Estimates, from a fitted model

# ML-estimated enthalpy of formation from the elements [eV atom⁻¹]; ML-estimated average volume per atom [Å³]; ML-estimated modulus of elasticity [GPa]; ML-estimated bulk modulus B [GPa]; ML-estimated melting point [K]
Ga4C3, 0.16 12.7 219 140 1389
CuSb0.9Sc0.1O5.5H4, -1.23 9.2 80 57 877
Na2BeH4, -0.29 11.3 40.8 23 730
Rb2NaAlCl6, -2.18 26 29.8 23 819
RbSeO3F (P21/m, #11), -1.47 17.9 22.8 18 572
ZrCdO3 (R-3, #148), -2.80 13.1 150 150 2081
CsGaF4, -3.07 16.8 48.5 34 916
SmEuMg2, -0.14 31 42.4 29 1000
AlOF, -3.73 9.6 265 160 1807
GePt6O8, -0.67 11.9 170 230 1481
CsH3F4, -2.04 14.9 13.8 11 312
Rb3H7Ru, -0.29 17.3 22.6 16 711
Na6CdS4, -1.20 23 41.6 32 1241
Mg4Y4Ge5, -0.75 22 124 70 1802
Fe(SbO3)2, -1.63 11.4 207 180 1586
NiSb3 (Im-3), -0.17 23 104 90 950
MgPdN2, -0.30 11.1 188 140 1488
RuO, -0.73 10.7 211 250 1683
VCuF7, -2.42 13.2 34.3 16 556
TlAuF4, -1.46 16.6 28.9 32 651
Ag3SbSe4, -0.15 26 31.0 39 849
Mo3S5, -0.88 16.6 160 110 1506
AlHg2I4Sb, -0.49 37 18.8 16 570
S5Sb2, -0.21 25 31.0 18 681
Cd2B, 0.08 16.0 88 80 936
Ni0.06Cu1.94O, -0.60 12.8 26.7 110 1493
CoNi5MoPt3, -0.13 12.6 247 230 1544
CeRe2, -0.17 19.2 123 180 2162
Ti4O, -1.19 14.5 176 150 1906
Cs2KLuCl6, -2.51 34 25.8 20 1169
H2C2BrF3, -0.87 13.5 10.7 8 250
ErCo7B3 (I41/amd, #141), -0.35 10.6 246 210 1738